Machine-learning estimates, not calculations

Formula & Theory & Remark & Work of separation [J/m²] \\
\hline
film of cubic Al(110) on cubic Nb3Al2C(100) & surrogate r2SCAN+rVV10 & - & 3.37 \\
Fm-3m ScSb(100) on P21/c MoO2(010) & surrogate r2SCAN+rVV10 & - & 1.11 \\
LiGaO2(010)–Ca(001) interface & surrogate r2SCAN+rVV10 & this method failed a lab check: a work of adhesion's change between two substrates & 2.1 \\
film of hexagonal NbGe2(0001) on cubic NbO(100) & surrogate r2SCAN+rVV10 & - & 3.7 \\
Al(111) on YAlO3(010) (orthorhombic perovskite structure) & surrogate r2SCAN+rVV10 & this method failed a lab check: a work of adhesion's change between two substrates & 1.98 \\
film of tetragonal MnAl(001) on cubic ZnGa2O4(100) & surrogate r2SCAN+rVV10 & this method failed a lab check: work of separation & 3.26 \\
BaO(001)–Rh(001) interface & surrogate r2SCAN+rVV10 & this method failed a lab check: a work of adhesion's change between two substrates & 1.32 \\
film of tetragonal TiAl3(112) on trigonal GeO2(10-10) & surrogate r2SCAN+rVV10 & this method failed a lab check: work of separation & 3.08 \\
film of tetragonal ZrH2(101) on hexagonal CoSn(10-10) & surrogate r2SCAN+rVV10 & - & 2.3 \\
film of cubic Co(100) on orthorhombic CaAg(111) & surrogate r2SCAN+rVV10 & - & 2.41 \\
film of cubic Co2FeAl(110) on tetragonal Pt2Si(112) & surrogate r2SCAN+rVV10 & - & 4.34 \\
film of orthorhombic Pt2Ge3(001) on hexagonal PtSn(10-10) & surrogate r2SCAN+rVV10 & - & 1.89 \\
film of cubic PrMg2(110) on tetragonal BaNb7O9(001) & surrogate r2SCAN+rVV10 & - & 1.85 \\
film of rhombohedral MoB2(01-12) on cubic TbZn(110) & surrogate r2SCAN+rVV10 & - & 3.13 \\
film of tetragonal MoSi2(001) on orthorhombic ThSe2(100) & surrogate r2SCAN+rVV10 & this method failed a lab check: work of separation & 0.94 \\
film of cubic Fe(100) on hexagonal Pt2Si3(0001) & surrogate r2SCAN+rVV10 & - & 3.94 \\
film of cubic TbHg(111) on hexagonal Mg(0001) & surrogate r2SCAN+rVV10 & - & 1.54 \\
film of hexagonal Tb(0001) on hexagonal K3Bi(10-10) & surrogate r2SCAN+rVV10 & this method failed a lab check: work of separation & 0.74 \\
film of cubic YIr2(110) on cubic K3OI(110) & surrogate r2SCAN+rVV10 & this method failed a lab check: work of separation & 1.4 \\
film of cubic LaMg3(111) on orthorhombic Ca2Sn(100) & surrogate r2SCAN+rVV10 & this method failed a lab check: work of separation & 1.57 \\
film of tetragonal Ta3B2(110) on trigonal BaMg2Bi2(0001) & surrogate r2SCAN+rVV10 & this method failed a lab check: work of separation & 1.85 \\
film of orthorhombic Hf3AlN(001) on hexagonal Tb(10-10) & surrogate r2SCAN+rVV10 & - & 2.78 \\
Fd-3m Ti2C(100) on Fm-3m Pb(111) & surrogate r2SCAN+rVV10 & - & 1.85 \\
Pm-3m TiRe(100) on F-43m GaP(110) & surrogate r2SCAN+rVV10 & this method failed a lab check: work of separation & 3.43 \\